Surrogate-model predictions

* zinc-blende SiGe, N on the Si site paired with a Co interstitial, an ordered alloy: ML-HSE06 energy lowering upon pairing, N_Si(-1) + Co_i(+1) → N_Si–Co_i(0) 1.21 eV
* bixbyite In2O3, nearest-neighbor pair of a Sb_In substitution and substitutional I on the O sublattice: ML-HSE06 (remark: shallow levels aren't counted) ε(+3/+1) above the valence band maximum 2.49 eV
* m-HfO2, Fe in place of one Hf atom next to a V_Hf vacancy: surrogate HSE06 (remark: shallow levels aren't counted) -3/-4 ionization level above the VBM 2.4 eV
* c-BN, Ta_B substitutional defect directly beside the Ga-on-B substitution: ML-predicted HSE06 binding energy (positive if they attract) (Fermi level at mid-gap) 0.08 eV